Estimates for ideal, clean interfaces

the P63/mmc V2AlC(0001)/P4/mbm V3B2(100) interface was studied in ML-r²SCAN+rVV10, where its W_sep equals 5.3 J/m^2.
Within ML-r²SCAN+rVV10, Cmcm TiSi2(021) on P42/mnm SnO2(110) (remark: this method failed a lab check: work of separation) is found to have a W_sep of 1.7 J/m^2.